Estimated by a model fitted to DFT

Calculations on Hf2Ge(101) on top of PrHg(110) with estimated r²SCAN+rVV10 yield an ideal work of separation (W_sep) of 2.12 J/m².
With estimated r²SCAN+rVV10, we obtain for YIr2(111) on top of lithium bromide (100) (remark: this method failed a lab check: work of separation) an ideal work of separation (W_sep) of 0.86 J/m².
With estimated r²SCAN+rVV10, we obtain for platinum(111) in contact with vanadium monoboride (111) (CrB structure) (remark: this method has passed no lab check, and failed one on pairs that react) a separation work of 4.87 J/m².
Calculations on Co2MnGe(110) on top of lanthanum rhodate (001) with estimated r²SCAN+rVV10 (remark: this method failed a lab check: work of separation) yield an ideal work of separation (W_sep) of 3.05 J/m².
Calculations on VRh3(100) on top of Cu2CdGeTe4(001) with estimated r²SCAN+rVV10 (remark: this method failed a lab check: work of separation) yield an ideal work of separation (W_sep) of 2.85 J/m².
Calculations on divanadium carbide (010) on top of ruthenium dioxide (100) with estimated r²SCAN+rVV10 yield an ideal work of separation (W_sep) of 4.93 J/m².
Calculations on Pnma TiB(001) on P-4m2 InGaAs2(100) [zincblende (110)] with estimated r²SCAN+rVV10 (remark: this method failed a lab check: work of separation) yield an ideal work of separation (W_sep) of 2.3 J/m².
With estimated r²SCAN+rVV10, we obtain for AlWO4(20-1) on top of Ag3AsSe3(11-20) an ideal work of separation (W_sep) of 0.38 J/m².
With estimated r²SCAN+rVV10, we obtain for Ti4O5(001) on top of MgPd(110) an ideal work of separation (W_sep) of 1.68 J/m².
Calculations on Pt2Te3(0001) on top of nickel germanide (101) with estimated r²SCAN+rVV10 yield an ideal work of separation (W_sep) of 1.28 J/m².
Calculations on niobium(110) on top of ScPt3(110) with estimated r²SCAN+rVV10 yield an ideal work of separation (W_sep) of 5.14 J/m².
Calculations on Ti5Te4(110) on top of InSbS3(001) with estimated r²SCAN+rVV10 (remark: this method failed a lab check: work of separation) yield an ideal work of separation (W_sep) of 0.53 J/m².
Calculations on YCo5(11-21) on top of ErMg(111) with estimated r²SCAN+rVV10 yield an ideal work of separation (W_sep) of 3.32 J/m².
Calculations on Hf5Te4(100) on top of ruthenium(10-10) with estimated r²SCAN+rVV10 yield an ideal work of separation (W_sep) of 2.64 J/m².
With estimated r²SCAN+rVV10, we obtain for tantalum ditelluride (20-1) on top of iridium(110) an ideal work of separation (W_sep) of 1.82 J/m².
Calculations on zinc(0001) in contact with tungsten trioxide (−101) (monoclinic tungsten trioxide structure) with estimated r²SCAN+rVV10 (remark: this method failed a lab check: a work of adhesion's change between two substrates) yield a separation work of 0.68 J/m².
With estimated r²SCAN+rVV10, we obtain for MnPd(001) on top of Sr3P4(100) (remark: this method failed a lab check: work of separation) an ideal work of separation (W_sep) of 2.26 J/m².
Calculations on nickel monoaluminide (110) in contact with platinum silicide (011) (MnP structure) with estimated r²SCAN+rVV10 (remark: this method has passed no lab check, and failed one on pairs that react) yield a separation work of 2.44 J/m².
With estimated r²SCAN+rVV10, we obtain for magnesium(0001) in contact with B-terminated rhenium diboride (0001) (rhenium diboride structure) (remark: this method has passed no lab check, and failed one on pairs that react) a separation work of 1.97 J/m².
Calculations on rhenium(0001) on top of dinickel silicide (100) with estimated r²SCAN+rVV10 yield an ideal work of separation (W_sep) of 4.39 J/m².
Calculations on MgAl2C2(0001) on top of strontium nitride bromide (0001) with estimated r²SCAN+rVV10 yield an ideal work of separation (W_sep) of 0.28 J/m².
With estimated r²SCAN+rVV10, we obtain for tellurium dioxide (110) on top of bismuth dioxide (111) an ideal work of separation (W_sep) of 0.93 J/m².
With estimated r²SCAN+rVV10, we obtain for Ge4As2Te7(0001) on top of lanthanum oxytelluride (101) an ideal work of separation (W_sep) of 0.43 J/m².
Calculations on Nb(110) on TaC(110) (rock salt structure) with estimated r²SCAN+rVV10 (remark: this method has passed no lab check, and failed one on pairs that react) yield a separation work of 5.27 J/m².
With estimated r²SCAN+rVV10, we obtain for Pnma Pd3B(001) on Fm-3m LaSb(100) an ideal work of separation (W_sep) of 1.95 J/m².
Calculations on AuSn(0001) on top of sodium arsenide (0001) with estimated r²SCAN+rVV10 (remark: this method failed a lab check: work of separation) yield an ideal work of separation (W_sep) of 1.84 J/m².
Calculations on niobium phosphide (001) on top of TaRu(110) with estimated r²SCAN+rVV10 yield an ideal work of separation (W_sep) of 5.03 J/m².
With estimated r²SCAN+rVV10, we obtain for TiAl(101) on BaO-ended BaSnO3(001) (cubic perovskite structure) (remark: this method failed a lab check: a work of adhesion's change between two substrates) a separation work of 1.23 J/m².
With estimated r²SCAN+rVV10, we obtain for dinickel germanide (100) on top of dysprosium chloride (001) (remark: this method failed a lab check: work of separation) an ideal work of separation (W_sep) of 0.56 J/m².
With estimated r²SCAN+rVV10, we obtain for I41/amd Zr9S2(001) on P213 OsSi(100) (remark: this method failed a lab check: work of separation) an ideal work of separation (W_sep) of 4.67 J/m².
With estimated r²SCAN+rVV10, we obtain for Ni3Ge(111) on top of Co2FeSi(111) an ideal work of separation (W_sep) of 4.15 J/m².
Calculations on PZT 50/50 (110) [perovskite (100)] on top of indium phosphide (100) with estimated r²SCAN+rVV10 yield an ideal work of separation (W_sep) of 1.27 J/m².